Estimated by a model fitted to DFT

{"formula": "Pt2B(10-10) on an YNi2(111) substrate", "xc": "ML-predicted r²SCAN+rVV10", "interface separation energy [J m-2]": 3.79}
{"formula": "RuB2(110) on an AlGaAs2(112) [zincblende (110)] substrate", "xc": "ML-predicted r²SCAN+rVV10", "remark": "this method failed a lab check: work of separation", "interface separation energy [J m-2]": 2.08}
{"formula": "La(111) on VC(001) (rock salt structure)", "xc": "ML-predicted r²SCAN+rVV10", "remark": "this method has passed no lab check, and failed one on pairs that react", "work of interfacial separation per unit area [J m-2]": 2.49}
{"formula": "P63/mmc MnAs(10-10) on P4/nmm WO3(001)", "xc": "ML-predicted r²SCAN+rVV10", "remark": "this method failed a lab check: work of separation", "interface separation energy [J m-2]": 0.77}
{"formula": "As(0001) on an InTe(100) substrate", "xc": "ML-predicted r²SCAN+rVV10", "interface separation energy [J m-2]": 0.35}
{"formula": "LiF(100) on a PbO(100) substrate", "xc": "ML-predicted r²SCAN+rVV10", "interface separation energy [J m-2]": 0.29}
{"formula": "Zr2Se(100) on a HfH2(101) substrate", "xc": "ML-predicted r²SCAN+rVV10", "interface separation energy [J m-2]": 1.78}
{"formula": "Ag(111) on a ZnSnP2(110) substrate", "xc": "ML-predicted r²SCAN+rVV10", "remark": "this method failed a lab check: work of separation", "interface separation energy [J m-2]": 1.37}
{"formula": "YCu5(10-10) on a RbHoSe2(11-20) substrate", "xc": "ML-predicted r²SCAN+rVV10", "remark": "this method failed a lab check: work of separation", "interface separation energy [J m-2]": 1.36}
{"formula": "Ti3AlC(100) on a Ca2ZnN2(001) substrate", "xc": "ML-predicted r²SCAN+rVV10", "remark": "this method failed a lab check: work of separation", "interface separation energy [J m-2]": 2.04}
{"formula": "BAs(110) on a Li2Se(110) substrate", "xc": "ML-predicted r²SCAN+rVV10", "interface separation energy [J m-2]": 0.43}
{"formula": "ZrRu(100) on a Co2AlSi2(0001) substrate", "xc": "ML-predicted r²SCAN+rVV10", "interface separation energy [J m-2]": 4.97}
{"formula": "orthorhombic SrZrO3(010) on a monoclinic Ga2O3(100) substrate", "xc": "ML-predicted r²SCAN+rVV10", "interface separation energy [J m-2]": 1.95}
{"formula": "Ca(111)/Ta-terminated Ta2N(0001) (ε-Fe2N type) interface", "xc": "ML-predicted r²SCAN+rVV10", "remark": "this method has passed no lab check, and failed one on pairs that react", "work of interfacial separation per unit area [J m-2]": 2.46}
{"formula": "CoS2(100) on a Cu2ZnSnS4(100) substrate", "xc": "ML-predicted r²SCAN+rVV10", "remark": "this method failed a lab check: work of separation", "interface separation energy [J m-2]": 0.57}
{"formula": "K3OI(100) on a hexagonal BN(0001) substrate", "xc": "ML-predicted r²SCAN+rVV10", "interface separation energy [J m-2]": 0.33}
{"formula": "SiGe(110) on a SrTiO3(110) substrate", "xc": "ML-predicted r²SCAN+rVV10", "interface separation energy [J m-2]": 1.79}
{"formula": "Pd3Sn(111) on an AgBr(100) substrate", "xc": "ML-predicted r²SCAN+rVV10", "remark": "this method failed a lab check: work of separation", "interface separation energy [J m-2]": 1.05}
{"formula": "I41md NbAs(001) on F-43m LiZnP(110)", "xc": "ML-predicted r²SCAN+rVV10", "remark": "this method failed a lab check: work of separation", "interface separation energy [J m-2]": 2.67}
{"formula": "ZrNi3(10-10) on a Mn2Au(110) substrate", "xc": "ML-predicted r²SCAN+rVV10", "interface separation energy [J m-2]": 3.53}
{"formula": "NbGe2(10-10) on a TaN(10-10) (P-6m2) substrate", "xc": "ML-predicted r²SCAN+rVV10", "interface separation energy [J m-2]": 1.97}
{"formula": "Ca(111) on a NaHoS2(10-14) substrate", "xc": "ML-predicted r²SCAN+rVV10", "remark": "this method failed a lab check: work of separation", "interface separation energy [J m-2]": 1.15}
{"formula": "body-centered cubic W(111) on a Ca2AsI(10-11) substrate", "xc": "ML-predicted r²SCAN+rVV10", "remark": "this method failed a lab check: work of separation", "interface separation energy [J m-2]": 1.51}
{"formula": "Ag(100) on a Cs2O(0001) substrate", "xc": "ML-predicted r²SCAN+rVV10", "remark": "this method failed a lab check: work of separation", "interface separation energy [J m-2]": 0.44}
{"formula": "V3Si(110) on a ScAs(100) substrate", "xc": "ML-predicted r²SCAN+rVV10", "interface separation energy [J m-2]": 2.53}
{"formula": "V5Si3(110) on an Al(111) substrate", "xc": "ML-predicted r²SCAN+rVV10", "interface separation energy [J m-2]": 3.28}
{"formula": "Be(0001)/BaSO4(100) (baryte type) interface", "xc": "ML-predicted r²SCAN+rVV10", "remark": "this method failed a lab check: a work of adhesion's change between two substrates", "work of interfacial separation per unit area [J m-2]": 0.54}
{"formula": "Ni3Se2(10-11) on an OsAl2(001) substrate", "xc": "ML-predicted r²SCAN+rVV10", "remark": "this method failed a lab check: work of separation", "interface separation energy [J m-2]": 1.92}
{"formula": "LaZn(100) on an YbHg(100) substrate", "xc": "ML-predicted r²SCAN+rVV10", "interface separation energy [J m-2]": 2.49}
{"formula": "P6/mmm SrAg5(0001) on R-3m Ba3P2O8(0001)", "xc": "ML-predicted r²SCAN+rVV10", "remark": "this method failed a lab check: work of separation", "interface separation energy [J m-2]": 0.65}
{"formula": "YPO4(100) on a LuPO4(100) substrate", "xc": "ML-predicted r²SCAN+rVV10", "interface separation energy [J m-2]": 1.93}
{"formula": "MgI2(0001) on a MgO(100) substrate", "xc": "ML-predicted r²SCAN+rVV10", "interface separation energy [J m-2]": 0.25}